Machine-learning estimates for real and hypothetical materials (not simulated directly).

According to ML-r²SCAN, F dissolved in Ta at 600 K has a free energy of segregation to grain boundaries of -1.43 eV.
At the ML-r²SCAN level, S dissolved in Al at 400 K shows a free energy of segregation to grain boundaries of -1.10 eV.
According to ML-r²SCAN, Nb dissolved in Au at 500 K has a free energy of segregation to grain boundaries of -0.21 eV.
According to ML-r²SCAN, Os in Mo at 550 K has a free energy of segregation to grain boundaries of -0.91 eV.
According to ML-r²SCAN, Mg dissolved in Pt at 550 K has a free energy of segregation to grain boundaries of 0.02 eV.
According to ML-r²SCAN, Fe dissolved in Ta at 500 K has a free energy of segregation to grain boundaries of -0.92 eV.
According to ML-r²SCAN, In dissolved in Al at 750 K has a free energy of segregation to grain boundaries of -0.50 eV.
According to ML-r²SCAN, Rh in Ti at 500 K has a free energy of segregation to grain boundaries of -0.51 eV.